Surrogate-model predictions

We ran ML-predicted r2SCAN+rVV10 on Pnma FeB(001) on F-43m ZnTe(110) (remark: this method failed a lab check: work of separation) and found that its separation work is 1.16 J/m². When a TaIr3 (111)/CrB4 (001) junction is calculated with ML-predicted r2SCAN+rVV10, the separation work is 5.08 J/m². When I4/mcm Ta5Si3(110) on P6/mmm SrAg5(11-21) is calculated with ML-predicted r2SCAN+rVV10, the separation work is 2.55 J/m². When Ce(111) on Ti5Si3(10−10) (Mn5Si3 structure) is calculated with ML-predicted r2SCAN+rVV10 (remark: this method has passed no lab check, and failed one on pairs that react), the ideal work of separation (W_sep) is 2.77 J/m².